Within ML-HSE06, amorphous Si89Ti11 oxynitride with 22% N (remark: a learned potential made the glass) is found to have a predicted band gap (tail states included) of 3.3 eV.

SrY₂O₄(001)/monoclinic BiVO₄(010) was studied in ML-r²SCAN+rVV10 with HSE06 band edges, where its valence-band offset (SrY₂O₄ minus BiVO₄) equals 0.0 eV.

Within ML-r²SCAN+rVV10, a film of Gd₂O₃(110) on LaCuO₃(112̄0) (remark: this method failed a lab check) is found to have a work of interfacial separation of 1.6 J m-2.

Within ML-rev-vdW-DF2, La₈C₈Cl₅ (Pmc2₁, No. 26) is found to have a predicted Eg of 0.0 eV.

The (010) surface of SnBRh4 (Cmcm) was studied in ML-r2SCAN, where its work function φ equals 4.6 eV.

The (101) surface plane of ScZr₅Ru₄ (P4/mmm, No. 123) was studied in ML-r2SCAN, where its specific surface energy equals 2.1 J m-2.

crystalline Ni₃Tc on Al₂O₃ was studied in ML-r2SCAN (remark: a learned potential made the glass), where its unrelaxed W_sep equals 1.6 J m-2.

Within ML-r2SCAN, a stack with a mixed oxide of tin (75%) and tungsten (25%) between amorphous SiO₂ and amorphous HfO₂ (remark: a learned potential made the glass; this method failed a lab check; the HfO2 is largely crystalline) is found to have a Vt shift of -0.13 V.

a film of CsPbCl₃(100) on NaF(100) was studied in ML-r²SCAN+rVV10 (remark: this method failed a lab check), where its work of interfacial separation equals 0.3 J m-2.

Sc₄MgC₂S (P6̄m2, No. 187) was studied in ML-r2SCAN (remark: without LO-TO splitting), where its top zone-centre optical mode equals 525 1/cm.

Within ML-r²SCAN+rVV10, Fm-3m Au(111) on I4/mmm Ba4Sb2O(001) (remark: this method failed a lab check) is found to have a work of interfacial separation of 1.2 J m-2.

K₂HfSi₃O₉ (P1̄, No. 2) was studied in ML-r2SCAN, where its formation energy from the elements equals -3.1 eV per atom.

ordered Hf₀.₅Ti₁.₅C (R3̄m, No. 166) was studied in ML-r²SCAN+rVV10, where its modulus of rigidity equals 70 GPa.

a-Sb₅₂S₂₅Ag₂₃ was studied in ML-r²SCAN+rVV10 (remark: a learned potential made the glass), where its formation energy equals 0.0 eV per atom.

Within ML-r2SCAN, SrCN₇ (P2₁/c, No. 14) (remark: without LO-TO splitting) is found to have a top zone-centre optical mode of 2349 1/cm.

a-N₆₄Si₃₆ (2.725 g/cc) was studied in ML-r2SCAN (remark: a learned potential made the glass), where its static dielectric constant equals 7.1.